ML-r2SCAN predicts that a (102)-oriented surface of In<sub>4</sub>Y<sub>4</sub>O<sub>11</sub> (P1) has a VBM depth below vacuum of 4.64 eV. ML-r2SCAN, quasi-harmonic to first order predicts that Au<sub>3</sub>Ca<sub>3</sub>As<sub>4</sub> (Cmmm) has an average linear CTE at 300 K (r2SCAN) of 18.4 ppm/°C.